# Neural-network predictions for materials that may not exist (not calculations)

## a-Nb–Zr–In–Ga–O (9.9 at.% Nb, 9.2 at.% Zr, 8.2 at.% In, 6.8 at.% Ga and 65.8 at.% O)
ML-r2SCAN+rVV10 results
remark: a learned potential made the glass
elastic modulus: 106 GPa

## Ti2MnCu5Re3Sn4W10 (space group P4/nmm)
ML-r2SCAN results
shear modulus μ: 96 GPa

## AuCd on an a-HfO2 substrate
ML-r2SCAN results
remark: a learned potential made the glass
ideal work of separation with unrelaxed surfaces: 0.7 J m⁻²

## BaCu4Bi2As4 (space group P6_3/mmc)
ML-HSE06 results
estimated bandgap: 0.0 eV

## Ca2Cu2Te3 (space group C2/m)
ML-r2SCAN results
formation energy per atom: -1.0 eV per atom

## NaZr7Nb2C9 (space group P4/mmm)
ML-r2SCAN results
shear modulus μ: 136 GPa

## SiF5 (space group C2/c)
ML-r2SCAN+rVV10 results
remark: without LO-TO splitting
highest-frequency Γ mode without LO–TO splitting: 935 cm-1

## C10H14CdN8O2 (space group P-1)
ML-r2SCAN+rVV10 results
estimated bandgap: 4.4 eV